Rough figures, taken from calculations and perturbed at random

[approximate HSE06] zinc-blende CdTe (F-43m), interstitial H: transition level above valence band (+1/-1) = 0.94 eV
[approximate HSE06] MgO, nitrogen–vacancy defect pair (N_O–V_O): transition level above valence band (+1/0) = 2.98 eV
[approximate HSE06] fluorite CaF2, vacancy–fluorine defect pair (V_Ca–F_i): transition level above valence band (0/-1) = 1.97 eV
[approximate HSE06] monoclinic HfO2, aluminum–magnesium defect pair (Al_Hf–Mg_Hf) (remark: the host may rearrange around Al_Hf–Mg_Hf(-1)): transition level above valence band (-1/-3) = 2.37 eV